Estimated by a model fitted to DFT

ML-DFT (r2SCAN) gives tungsten hopping between interstitial positions in gallium arsenide (+1 charge state) a migration barrier of 1.11 eV.
ML-hybrid DFT (HSE06) gives W on Hf's site next to a vacancy of O in HfZrO4 (Pc) (an ordered alloy) an association energy (positive means attraction) for Fermi level at the host's own trapped hole's level of -0.09 eV.
estimated hybrid DFT (HSE06) predicts that the O_{Si}–Liᵢ center in α-quartz silica has an association energy (positive means attraction) for Fermi level at the conduction band minimum of 2.48 eV.
ML-DFT (r2SCAN) gives vanadium hopping between interstitial positions in zirconium silicate (I4₁/amd) (zircon-type, +5 charge state) a migration barrier of 0.97 eV.
ML-predicted DFT (r2SCAN) gives vacancy-assisted diffusion of substitutional fluorine on oxygen sites in strontium titanate (I4/mcm) (tetragonal, +3 charge state) a migration barrier of 0.78 eV.
ML-predicted hybrid DFT (HSE06) gives O on N's site next to Se on N's site in wurtzite AlN (P63mc) (remark: shallow levels aren't counted) a transition level ε(0/2+) measured from the VBM of 4.29 eV.
estimated hybrid DFT (HSE06) predicts that tungsten hopping between interstitial positions in hafnium oxide (P2₁/c) (monoclinic, neutral) has a migration barrier of 2.87 eV.
estimated hybrid DFT (HSE06) gives the S_{O}–Mnᵢ center in magnesium oxide (remark: shallow levels aren't counted) a transition level ε(2+/3+) measured from the VBM of 1.8 eV.
ML-predicted hybrid DFT (HSE06) predicts that a vacancy of Si next to interstitial Fe in diamond cubic Si (Fd-3m) has an association energy (positive means attraction) for Fermi level at the valence band maximum of 1.27 eV.
ML-estimated hybrid DFT (HSE06) gives Cl on C's site next to interstitial C in C (Fd-3m) (remark: shallow levels aren't counted) a transition level ε(-/0) measured from the VBM of 3.94 eV.
ML-estimated hybrid DFT (HSE06) predicts that C on S's site next to F on S's site in 2H-WS2 (P63/mmc) has an association energy (positive means attraction) for (C_{S}-F_{S})′ from C_{S}′ + F_{S}× of 0.94 eV.
ML-predicted hybrid DFT (HSE06) predicts that an indium-on-titanium substitution next to an interstitial vanadium atom in rutile titanium dioxide has an association energy (positive means attraction) for (In_{Ti}-vanadiumᵢ)′ from In_{Ti}′ + vanadiumᵢ× of 0.21 eV.